Surrogate-model predictions

When Im-3m Fe(110) on Cmcm CaTi2O4(010) is calculated with ML-estimated r2SCAN+rVV10, the ideal work of separation (W_sep) is 2.86 J m-2.
We ran ML-estimated r2SCAN+rVV10 on cubic TmMg(100) deposited on hexagonal CuAlO₂(101̄0) (remark: this method failed a lab check: work of separation) and found that its ideal work of separation (W_sep) is 2.19 J m-2.
We ran ML-estimated r2SCAN+rVV10 on Fm-3m Ag(100) on R-3m RbLuS2(10-14) (remark: this method failed a lab check: work of separation) and found that its ideal work of separation (W_sep) is 0.67 J m-2.
We ran ML-estimated r2SCAN+rVV10 on cubic YSe(100) deposited on cubic MgAu(100) and found that its ideal work of separation (W_sep) is 1.48 J m-2.
When tetragonal Ti₅Te₄(110) deposited on perovskite GdGaO₃(100) is calculated with ML-estimated r2SCAN+rVV10 (remark: this method failed a lab check: work of separation), the ideal work of separation (W_sep) is 0.71 J m-2.
When hexagonal Mg(101̄0) deposited on trigonal ZrS₂(0001) is calculated with ML-estimated r2SCAN+rVV10 (remark: this method failed a lab check: work of separation), the ideal work of separation (W_sep) is 0.89 J m-2.
When Zn(0001)/CaF₂(110) is calculated with ML-estimated r2SCAN+rVV10 (remark: this method failed a lab check: a work of adhesion's change between two substrates), the separation work is 0.48 J m-2.
We ran ML-estimated r2SCAN+rVV10 on monoclinic Ta₂Se₃(101̄) deposited on triclinic HfZrO₄(101) [baddeleyite (-101)] (remark: this method failed a lab check: work of separation) and found that its ideal work of separation (W_sep) is 0.74 J m-2.
We ran ML-estimated r2SCAN+rVV10 on P63mc GaN(11-20) on Fm-3m RbBr(100) and found that its ideal work of separation (W_sep) is 0.35 J m-2.
When P-6m2 NbN(10-10) on F-43m GaAs(110) is calculated with ML-estimated r2SCAN+rVV10 (remark: this method failed a lab check: work of separation), the ideal work of separation (W_sep) is 0.6 J m-2.
We ran ML-estimated r2SCAN+rVV10 on Im-3m Fe(100) on P63/mmc Ti2GaN(0001) and found that its ideal work of separation (W_sep) is 4.62 J m-2.
We ran ML-estimated r2SCAN+rVV10 on rhombohedral Bi(0001) deposited on orthorhombic P(010) (remark: this method failed a lab check: work of separation) and found that its ideal work of separation (W_sep) is 0.34 J m-2.
We ran ML-estimated r2SCAN+rVV10 on hexagonal CuScO₂(112̄0) deposited on cubic GaP(100) and found that its ideal work of separation (W_sep) is 1.37 J m-2.
We ran ML-estimated r2SCAN+rVV10 on cubic NbC(100) deposited on orthorhombic TiSi(001) and found that its ideal work of separation (W_sep) is 2.24 J m-2.
When P-6m2 WC(11-20) on Pnma Sr3SiO(100) is calculated with ML-estimated r2SCAN+rVV10 (remark: this method failed a lab check: work of separation), the ideal work of separation (W_sep) is 1.93 J m-2.
When cubic LaNi₂(100) deposited on cubic Li₃Sb(100) is calculated with ML-estimated r2SCAN+rVV10 (remark: this method failed a lab check: work of separation), the ideal work of separation (W_sep) is 1.6 J m-2.